{"compound": "MgZrNi2Bi2", "space_group": "I-42d", "method": "ML-DD-r2SCANH with spin-orbit coupling", "predicted bandgap energy [eV]": 0.29}